fcc Cu(111) deposited on trigonal ThCu2P2(10-11); ML-r2SCAN+rVV10 with HSE06 band edges (remark: this method failed a lab check); n-type Schottky barrier: -0.02 eV
D0a TaNi3(010) deposited on tetragonal LiOH(001); ML-r2SCAN+rVV10 with HSE06 band edges (remark: this method failed a lab check); n-type Schottky barrier: 1.19 eV
hexagonal Ti(10-11) deposited on orthorhombic BiInO3(010); ML-r2SCAN+rVV10 with HSE06 band edges (remark: this method failed a lab check); n-type Schottky barrier: 1.35 eV
tetragonal MoO2(101) deposited on tetragonal PbTiO3(100); ML-r2SCAN+rVV10 with HSE06 band edges (remark: this method failed a lab check); n-type Schottky barrier: 0.43 eV